{"formula": "V10Si7", "sg": "P-31m", "xc": "ML-r2SCAN", "Im ε_inter at ħω = 3 eV": 14.2}
{"formula": "Mg3Fe2H", "sg": "No. 123", "xc": "ML-r2SCAN", "Im ε_inter at ħω = 3 eV": 11.4}